A fitted model's guesses for known or invented materials.

When a substitutional Li impurity at the Zn site (Li_Zn) in rhombohedral ZnIn4As4S (R3m, no. 160) (at the allowed chemical potentials that minimize its formation energy) is calculated with ML-r2SCAN+rVV10 with HSE06 band edges (remark: further charges may be stable), the defect formation energy ΔHD,q (q = -1, EF = EV) is 0.6 eV.
We ran ML-r2SCAN with HSE06 band edges on a substitutional N impurity at the S site (N_S) in orthorhombic IrSbS (Pbca, no. 61) (at the allowed chemical potentials that minimize its formation energy) (remark: further charges may be stable) and found that its defect formation energy ΔHD,q (q = -1, EF = EV) is 4.1 eV.
When a H interstitial (H_i) in monoclinic InBiO3 (C2/c, no. 15) (at the allowed chemical potentials that minimize its formation energy) is calculated with ML-r2SCAN with HSE06 band edges (remark: further charges may be stable), the defect formation energy ΔHD,q (q = -1, EF = EV) is 4.7 eV.
We ran ML-r2SCAN with HSE06 band edges on an O self-interstitial (O_i) in rhombohedral Mg3SeO6 (R-3, no. 148) (at the allowed chemical potentials that minimize its formation energy) (remark: further charges may be stable) and found that its defect formation energy ΔHD,q (q = -1, EF = EV) is 7.5 eV.
We ran ML-r2SCAN+rVV10 with HSE06 band edges on a substitutional Zn impurity at the As site (Zn_As) in tetragonal CdAs2 (I4_122, no. 98) (at the allowed chemical potentials that minimize its formation energy) (remark: further charges may be stable) and found that its defect formation energy ΔHD,q (q = -1, EF = EV) is 2.4 eV.
When a substitutional C impurity at the O site (C_O) in trigonal GeO2 (P3_221, no. 154) (at the allowed chemical potentials that minimize its formation energy) is calculated with ML-r2SCAN with HSE06 band edges (remark: further charges may be stable), the defect formation energy ΔHD,q (q = -1, EF = EV) is 9.2 eV.
We ran ML-r2SCAN with HSE06 band edges on Ag vacancy in Ag2HgGeS4 (I-42m) (in the growth that favours it most) (remark: further charges may be stable) and found that its defect formation energy ΔHD,q (q = -1, EF = EV) is 0.9 eV.
We ran ML-r2SCAN+rVV10 with HSE06 band edges on C vacancy in C2SeTe (P21/m) (in the growth that favours it most) (remark: further charges may be stable) and found that its defect formation energy ΔHD,q (q = -1, EF = EV) is 2.1 eV.
We ran ML-r2SCAN with HSE06 band edges on a S self-interstitial (S_i) in tetragonal CsAlS2 (I4/mcm, no. 140) (at the allowed chemical potentials that minimize its formation energy) (remark: further charges may be stable) and found that its defect formation energy ΔHD,q (q = -1, EF = EV) is 4.2 eV.
We ran ML-r2SCAN with HSE06 band edges on interstitial H in MoSi2 (P6222) (in the growth that favours it most) (remark: further charges may be stable) and found that its defect formation energy ΔHD,q (q = -1, EF = EV) is 3.4 eV.
When interstitial H in Ca5Bi3F (I4/mcm) (in the growth that favours it most) is calculated with ML-r2SCAN+rVV10 with HSE06 band edges (remark: further charges may be stable), the defect formation energy ΔHD,q (q = -1, EF = EV) is 0.7 eV.
We ran ML-r2SCAN+rVV10 with HSE06 band edges on Ga on Ge's site in AlGeSe3 (R-3) (in the growth that favours it most) (remark: further charges may be stable) and found that its defect formation energy ΔHD,q (q = -1, EF = EV) is 1.6 eV.
We ran ML-r2SCAN with HSE06 band edges on a H interstitial (H_i) in orthorhombic ZnWO3F2 (Cmcm, no. 63) (at the allowed chemical potentials that minimize its formation energy) (remark: further charges may be stable) and found that its defect formation energy ΔHD,q (q = -1, EF = EV) is 6.2 eV.
We ran ML-r2SCAN with HSE06 band edges on a substitutional Ca impurity at the Si site (Ca_Si) in orthorhombic Ru2Si3 (at the allowed chemical potentials that minimize its formation energy) (remark: further charges may be stable) and found that its defect formation energy ΔHD,q (q = -1, EF = EV) is 3.6 eV.
We ran ML-r2SCAN with HSE06 band edges on Al on Zr's site in CaBi2ZrS6 (Fdd2) (in the growth that favours it most) (remark: further charges may be stable) and found that its defect formation energy ΔHD,q (q = -1, EF = EV) is 1.6 eV.
When a Hg-on-O antisite defect (Hg_O) in orthorhombic Ba2HgO3 (Fdd2, no. 43) (at the allowed chemical potentials that minimize its formation energy) is calculated with ML-r2SCAN with HSE06 band edges (remark: further charges may be stable), the defect formation energy ΔHD,q (q = -1, EF = EV) is 5.5 eV.
We ran ML-r2SCAN with HSE06 band edges on a substitutional Si impurity at the As site (Si_As) in orthorhombic Ca3AlAs3 (Cmce, no. 64) (at the allowed chemical potentials that minimize its formation energy) (remark: further charges may be stable) and found that its defect formation energy ΔHD,q (q = -1, EF = EV) is 1.9 eV.
When a Ga-on-Cu antisite defect (Ga_Cu) in monoclinic Cu2Ga2SbS3 (C2, no. 5) (at the allowed chemical potentials that minimize its formation energy) is calculated with ML-r2SCAN with HSE06 band edges (remark: further charges may be stable), the defect formation energy ΔHD,q (q = -1, EF = EV) is 2.7 eV.
When a H interstitial (H_i) in cubic Ca3Zn3Se2O12 (Ia-3d, no. 230) (at the allowed chemical potentials that minimize its formation energy) is calculated with ML-r2SCAN with HSE06 band edges (remark: further charges may be stable), the defect formation energy ΔHD,q (q = -1, EF = EV) is 5.2 eV.
When a H interstitial (H_i) in orthorhombic ordered Mg0.5Cd0.5Te (Pmc2_1, no. 26) (at the allowed chemical potentials that minimize its formation energy) is calculated with ML-r2SCAN+rVV10 with HSE06 band edges (remark: further charges may be stable), the defect formation energy ΔHD,q (q = -1, EF = EV) is 3.2 eV.
When As on Se's site in Ag2PSe3 (P212121) (in the growth that favours it most) is calculated with ML-r2SCAN with HSE06 band edges (remark: further charges may be stable), the defect formation energy ΔHD,q (q = -1, EF = EV) is 1.7 eV.
We ran ML-r2SCAN with HSE06 band edges on a B self-interstitial (B_i) in orthorhombic SrB2S4 (Fddd, no. 70) (at the allowed chemical potentials that minimize its formation energy) (remark: further charges may be stable) and found that its defect formation energy ΔHD,q (q = -1, EF = EV) is 5.8 eV.
We ran ML-r2SCAN with HSE06 band edges on a substitutional Al impurity at the C site (Al_C) in cubic Y4C3 (I-43d, no. 220) (at the allowed chemical potentials that minimize its formation energy) (remark: further charges may be stable) and found that its defect formation energy ΔHD,q (q = -1, EF = EV) is 4.0 eV.
We ran ML-r2SCAN+rVV10 with HSE06 band edges on a Se-on-Sr antisite defect (Se_Sr) in monoclinic SrGeSe2 (C2/c, no. 15) (at the allowed chemical potentials that minimize its formation energy) (remark: further charges may be stable) and found that its defect formation energy ΔHD,q (q = -1, EF = EV) is 2.2 eV.
We ran ML-r2SCAN with HSE06 band edges on Si on Al's site in Cu2Al2TeSe3 (C2) (in the growth that favours it most) (remark: further charges may be stable) and found that its defect formation energy ΔHD,q (q = -1, EF = EV) is 3.2 eV.
We ran ML-r2SCAN with HSE06 band edges on O vacancy in Zr3GeO8 (I-42m) (in the growth that favours it most) (remark: further charges may be stable) and found that its defect formation energy ΔHD,q (q = -1, EF = EV) is 6.8 eV.
We ran ML-r2SCAN+rVV10 with HSE06 band edges on a substitutional Sn impurity at the Pm site (Sn_Pm) in rhombohedral Pm6TeO12 (R-3, no. 148) (at the allowed chemical potentials that minimize its formation energy) (remark: further charges may be stable) and found that its defect formation energy ΔHD,q (q = -1, EF = EV) is 5.0 eV.
When a Sr vacancy (V_Sr) in tetragonal ordered Sr0.8Ca0.2O (I4/m, no. 87) (at the allowed chemical potentials that minimize its formation energy) is calculated with ML-r2SCAN with HSE06 band edges (remark: further charges may be stable), the defect formation energy ΔHD,q (q = -1, EF = EV) is 4.1 eV.
When Ag vacancy in Ag2HgSiTe3S (Cm) (in the growth that favours it most) is calculated with ML-r2SCAN+rVV10 with HSE06 band edges (remark: further charges may be stable), the defect formation energy ΔHD,q (q = -1, EF = EV) is 0.6 eV.
When a Cs-on-Sr antisite defect (Cs_Sr) in hexagonal CsSrAs (P-6m2, no. 187) (at the allowed chemical potentials that minimize its formation energy) is calculated with ML-r2SCAN+rVV10 with HSE06 band edges (remark: further charges may be stable), the defect formation energy ΔHD,q (q = -1, EF = EV) is 1.5 eV.
When a substitutional Au impurity at the Al site (Au_Al) in monoclinic YAl3N4 (Cm, no. 8) (at the allowed chemical potentials that minimize its formation energy) is calculated with ML-r2SCAN with HSE06 band edges (remark: further charges may be stable), the defect formation energy ΔHD,q (q = -1, EF = EV) is 5.3 eV.
When a Cu vacancy (V_Cu) in monoclinic Cu2ZnCSe2S2 (C2, no. 5) (at the allowed chemical potentials that minimize its formation energy) is calculated with ML-r2SCAN with HSE06 band edges (remark: further charges may be stable), the defect formation energy ΔHD,q (q = -1, EF = EV) is 0.8 eV.